# Values estimated by a neural network for known or invented materials

At the ML-r2SCAN with HSE06's shift level, non-crystalline SiO2–Al2O3–ZrO2 (68.2 mol% SiO2, 13.6 mol% Al2O3, 18.2 mol% ZrO2) (remark: a learned potential made the glass; this method failed a lab check) shows an estimated Tauc band gap of 5.82 eV.
According to ML-r2SCAN with HSE06's shift, non-crystalline B0.81Zn0.19O0.56N0.56 (remark: a learned potential made the glass; this method failed a lab check) has an estimated Tauc band gap of 4.56 eV.
At the ML-r2SCAN with HSE06's shift level, amorphous Ta67Al26Mo7 oxide (remark: a learned potential made the glass; this method failed a lab check) shows an estimated Tauc band gap of 4.47 eV.
According to ML-r2SCAN with HSE06's shift, amorphous Zr74Co26 oxide (remark: a learned potential made the glass; this method failed a lab check) has an estimated Tauc band gap of 4.34 eV.
According to ML-r2SCAN with HSE06's shift, non-crystalline SiO2–B2O3–Na2O–Al2O3 (70.1 mol% SiO2, 20.1 mol% B2O3, 6.5 mol% Na2O, 3.2 mol% Al2O3) (remark: a learned potential made the glass; this method failed a lab check) has an estimated Tauc band gap of 7.46 eV.
According to ML-r2SCAN with HSE06's shift, non-crystalline Ga20As32Te48 (at.%) (remark: a learned potential made the glass; this method failed a lab check) has an estimated Tauc band gap of 0.79 eV.
According to ML-r2SCAN with HSE06's shift, a-Bi73Ge15Sb12 (at.%) (remark: a learned potential made the glass; this method failed a lab check) has an estimated Tauc band gap of 0.65 eV.
At the ML-r2SCAN with HSE06's shift level, non-crystalline Sc2O3–HfO2–ZrO2 (30.7 mol% Sc2O3, 45.8 mol% HfO2, 23.5 mol% ZrO2) (remark: a learned potential made the glass; this method failed a lab check) shows an estimated Tauc band gap of 5.31 eV.
At the ML-r2SCAN with HSE06's shift level, non-crystalline In14Ge62Se24 (at.%) (remark: a learned potential made the glass; this method failed a lab check) shows an estimated Tauc band gap of 0.39 eV.
At the ML-r2SCAN with HSE06's shift level, amorphous Fe69Sr31 oxide (remark: a learned potential made the glass; this method failed a lab check) shows an estimated Tauc band gap of 4.13 eV.
At the ML-r2SCAN with HSE06's shift level, amorphous In31Ge15Si29La25 (remark: a learned potential made the glass; this method failed a lab check) shows an estimated Tauc band gap of 1.48 eV.
According to ML-r2SCAN with HSE06's shift, non-crystalline Ta2O5–SiO2–Al2O3–ZrO2 (52.4 mol% Ta2O5, 29 mol% SiO2, 8.9 mol% Al2O3, 9.7 mol% ZrO2) (remark: a learned potential made the glass; this method failed a lab check) has an estimated Tauc band gap of 4.85 eV.
At the ML-r2SCAN with HSE06's shift level, non-crystalline SiO2–ZrO2–B2O3 (56.2 mol% SiO2, 35.7 mol% ZrO2, 8.1 mol% B2O3) (remark: a learned potential made the glass; this method failed a lab check) shows an estimated Tauc band gap of 5.77 eV.
At the ML-r2SCAN with HSE06's shift level, amorphous Al63Ni23Ti14 oxide (remark: a learned potential made the glass; this method failed a lab check) shows an estimated Tauc band gap of 4.29 eV.
At the ML-r2SCAN with HSE06's shift level, amorphous Hf49Mo29Al22 oxynitride with 50% N (remark: a learned potential made the glass; this method failed a lab check) shows an estimated Tauc band gap of 3.05 eV.
According to ML-r2SCAN with HSE06's shift, non-crystalline Al0.69Si0.31O1.14N0.34 (remark: a learned potential made the glass; this method failed a lab check) has an estimated Tauc band gap of 5.28 eV.
According to ML-r2SCAN with HSE06's shift, non-crystalline Lu0.6B0.4O1.11N0.26 (remark: a learned potential made the glass; this method failed a lab check) has an estimated Tauc band gap of 4.53 eV.
According to ML-r2SCAN with HSE06's shift, amorphous Si42Ca33Y14Zr11 oxynitride with 39% N (remark: a learned potential made the glass; this method failed a lab check) has an estimated Tauc band gap of 4.00 eV.
At the ML-r2SCAN with HSE06's shift level, non-crystalline SiO2–B2O3–ZrO2 (86.3 mol% SiO2, 9.3 mol% B2O3, 4.4 mol% ZrO2) (remark: a learned potential made the glass; this method failed a lab check) shows an estimated Tauc band gap of 6.65 eV.
At the ML-r2SCAN with HSE06's shift level, non-crystalline Si0.85Hf0.15O0.8N0.8 (remark: a learned potential made the glass; this method failed a lab check) shows an estimated Tauc band gap of 4.18 eV.
According to ML-r2SCAN with HSE06's shift, non-crystalline SiO2–B2O3–P2O5 (58.2 mol% SiO2, 23.4 mol% B2O3, 18.4 mol% P2O5) (remark: a learned potential made the glass; this method failed a lab check) has an estimated Tauc band gap of 7.80 eV.
At the ML-r2SCAN with HSE06's shift level, non-crystalline In22Ge5Te49Se24 (at.%) (remark: a learned potential made the glass; this method failed a lab check) shows an estimated Tauc band gap of 0.82 eV.
According to ML-r2SCAN with HSE06's shift, non-crystalline Ba44Ge43As13 (at.%) (remark: a learned potential made the glass; this method failed a lab check) has an estimated Tauc band gap of 1.58 eV.
At the ML-r2SCAN with HSE06's shift level, amorphous Mg44S42Te14 (remark: a learned potential made the glass; this method failed a lab check) shows an estimated Tauc band gap of 2.46 eV.
At the ML-r2SCAN with HSE06's shift level, non-crystalline W0.71La0.29ON1.04 (remark: a learned potential made the glass; this method failed a lab check) shows an estimated Tauc band gap of 3.13 eV.
According to ML-r2SCAN with HSE06's shift, non-crystalline In5Ge27Se68 (at.%) (remark: a learned potential made the glass; this method failed a lab check) has an estimated Tauc band gap of 1.61 eV.
At the ML-r2SCAN with HSE06's shift level, non-crystalline Ge33As9Te33Se25 (at.%) (remark: a learned potential made the glass; this method failed a lab check) shows an estimated Tauc band gap of 0.76 eV.
At the ML-r2SCAN with HSE06's shift level, non-crystalline Al2O3–Bi2O3 (74 mol% Al2O3, 26 mol% Bi2O3) (remark: a learned potential made the glass; this method failed a lab check) shows an estimated Tauc band gap of 4.08 eV.
According to ML-r2SCAN with HSE06's shift, non-crystalline In2O3–B2O3–SiO2 (26.7 mol% In2O3, 26 mol% B2O3, 47.3 mol% SiO2) (remark: a learned potential made the glass; this method failed a lab check) has an estimated Tauc band gap of 4.10 eV.
At the ML-r2SCAN with HSE06's shift level, amorphous Bi40La39Ti21 oxide (remark: a learned potential made the glass; this method failed a lab check) shows an estimated Tauc band gap of 3.56 eV.
According to ML-r2SCAN with HSE06's shift, non-crystalline AlO1.19N0.21 (remark: a learned potential made the glass; this method failed a lab check) has an estimated Tauc band gap of 4.91 eV.
According to ML-r2SCAN with HSE06's shift, non-crystalline Si0.69Mg0.31O1.27N0.28 (remark: a learned potential made the glass; this method failed a lab check) has an estimated Tauc band gap of 5.66 eV.